Estimated by a model fitted to DFT

Task: estimate the surrogate HSE06 result for a single Pd atom replacing Si as a nearest neighbour of the Si_C substitutional defect in 4H-SiC [P63mc].
Answer: binding energy (positive if they attract) (Pd_Si(-2) + Si_C(0) → Pd_Si–Si_C(-2)) 0.46 eV

Task: estimate the estimated HSE06 result for S on the O sublattice directly beside one Sr atom in place of a host Ga atom in beta-Ga2O3.
Answer: reaction energy gain for S_O(+2) + Sr_Ga(-1) → S_O–Sr_Ga(+1) 1.1 eV

Task: estimate the ML-estimated HSE06 result for the 1NN complex of the V_Al defect with one Cl atom in place of a host N atom in wurtzite AlN [P63mc].
Answer: binding energy (positive if they attract) (Fermi level at mid-gap) 4.57 eV

Q: What does surrogate HSE06 give for the Ag_Hf-V_Hf pair in monoclinic HfO2?
A: The energy gain upon Ag_Hf(-1) + v_Hf(0) → Ag_Hf–v_Hf(-1) is 1.2 eV.

Q: What does surrogate HSE06 give for the Mg_B-P_N complex in cubic BN?
A: The binding energy for E_F pinned at the conduction band's bottom is -0.82 eV.

Q: What does ML-HSE06 give for the Mg_Al-Cr_i pair in theta-Al2O3 [C2/m]?
A: The pair binding energy at total charge +1 is 1.46 eV.

Task: estimate the surrogate HSE06 result for the first-neighbour pair formed by the Si_S substitutional defect and the Ba-on-Zn substitution in zinc-blende ZnS.
Answer: energy lowering upon pairing, Ba_Zn(0) + Si_S(-1) → Ba_Zn–Si_S(-1) 0.29 eV

Task: estimate the ML-HSE06 result for N on As's site next to interstitial Li in zinc-blende BAs.
Answer: binding energy (positive if they attract) (N_As(0) + Li_i(+1) → N_As–Li_i(+1)) 0.14 eV